Estimates, from a fitted model

Short answer: ML-estimated Debye temperature θ_D of ReOsO is 483 K.